Estimated by a model fitted to DFT

monoclinic CoGe(100) grown on hexagonal MoS2(0001) by estimated r2SCAN+rVV10 (remark: this method failed a lab check: work of separation) → work of separation (WoS) 0.65 J m-2
tetragonal Hf2Ge(211) grown on tetragonal Ca4Sb2O(001) by estimated r2SCAN+rVV10 (remark: this method failed a lab check: work of separation) → work of separation (WoS) 1.28 J m-2